Machine-learning estimates, not calculations

Formula & Symmetry & System & Theory & Remark & Result \\
\hline
baddeleyite-type hafnium oxide & - & Ca at the Hf position paired with a vanadium interstitial defect & surrogate DFT-HSE06 & - & pair binding energy (energy released on pairing) for Ca$_{\mathrm{Hf}}^{2-}$ + vanadium$_{\mathrm{i}}^{2+}$ -> (Ca$_{\mathrm{Hf}}$–vanadium$_{\mathrm{i}}$)$^{0}$ 1.46 eV \\
zinc-blende GaAs & F-43m & Sc on Ga's site next to interstitial vanadium (V, which isn't a vacancy) & surrogate DFT-HSE06 & - & pair binding energy (energy released on pairing) for Fermi level at the conduction band minimum 0.27 eV \\
wurtzite gallium nitride & - & Hf$_{\mathrm{Ga}}$–Ga$_{\mathrm{i}}$ center & ML-predicted DFT-HSE06 & shallow levels aren't counted & E(4+/2+) - E$_{VBM}$ 1.52 eV \\
diamond cubic silicon & Fd$\bar{3}$m, No. 227 & F$_{\mathrm{Si}}$–Mn$_{\mathrm{i}}$ center & surrogate DFT-HSE06 & - & pair binding energy (energy released on pairing) for F$_{\mathrm{Si}}^{0}$ + Mn$_{\mathrm{i}}^{1+}$ -> (F$_{\mathrm{Si}}$–Mn$_{\mathrm{i}}$)$^{1+}$ 2.04 eV \\
beta-Ga2O3 & C2/m & vacancy of Ga next to interstitial K & ML-estimated DFT-HSE06 & - & pair binding energy (energy released on pairing) for Va$_{\mathrm{Ga}}^{2-}$ + K$_{\mathrm{i}}^{1+}$ -> (Va$_{\mathrm{Ga}}$–K$_{\mathrm{i}}$)$^{1-}$ 2.36 eV \\
diamond (carbon) & - & Si$_{\mathrm{C}}$–Cr$_{\mathrm{i}}$ center & ML-predicted DFT-HSE06 & - & pair binding energy (energy released on pairing) for neutral defects 0.79 eV \\
ZnTe (zinc telluride) & F$\bar{4}$3m, No. 216 & Ga$_{\mathrm{i}}$ migration, zinc-blende, singly negative & ML-DFT-HSE06 & - & migration barrier 0.95 eV \\
HfSiO$_{4}$ (hafnium silicate) & I4$_{1}$/amd, No. 141 & Pd$_{\mathrm{i}}$ migration, zircon-type, singly positive & estimated DFT-HSE06 & - & migration barrier 0.52 eV \\
BN (boron nitride) & F$\bar{4}$3m, No. 216 & Ga$_{\mathrm{B}}$–Hf$_{\mathrm{B}}$ center & estimated DFT-HSE06 & - & pair binding energy (energy released on pairing) for neutral defects 0.52 eV \\
GaInAs$_{2}$ & P$\bar{4}$m2, No. 115 & Ti$_{\mathrm{i}}$ migration, ordered zinc-blende, net charge +4 & estimated DFT-HSE06 & - & migration barrier 1.56 eV \\
Cu2O & Pn-3m & interstitial Be next to interstitial Cl & surrogate DFT-HSE06 & shallow levels aren't counted & E(1+/0) - E$_{VBM}$ 1.26 eV \\
quartz (silica) & P3$_{2}$21, No. 154 & Ga$_{\mathrm{Si}}$–Nb$_{\mathrm{Si}}$ center & ML-predicted DFT-HSE06 & - & pair binding energy (energy released on pairing) for neutral defects 4.38 eV \\
wurtzite ZnO & P63mc & Ag on Zn's site next to interstitial C & ML-DFT-HSE06 & - & pair binding energy (energy released on pairing) for Ag$_{\mathrm{Zn}}^{0}$ + C$_{\mathrm{i}}^{2+}$ -> (Ag$_{\mathrm{Zn}}$–C$_{\mathrm{i}}$)$^{2+}$ 0.8 eV \\
GaP (gallium phosphide) & F$\bar{4}$3m, No. 216 & vacancy-assisted diffusion of substitutional Se on P sites, zinc-blende, doubly positive & ML-DFT-r2SCAN & - & migration barrier 2.75 eV \\
tetragonal rutile tin dioxide & - & Mg$_{\mathrm{Sn}}$–Cr$_{\mathrm{i}}$ center & ML-estimated DFT-HSE06 & - & pair binding energy (energy released on pairing) for neutral defects 5.66 eV \\
α-Al2O3 & R-3c & Na on Al's site next to interstitial vanadium (V, which isn't a vacancy) & surrogate DFT-HSE06 & - & pair binding energy (energy released on pairing) for Na$_{\mathrm{Al}}^{1-}$ + vanadium$_{\mathrm{i}}^{3+}$ -> (Na$_{\mathrm{Al}}$–vanadium$_{\mathrm{i}}$)$^{2+}$ 2.32 eV \\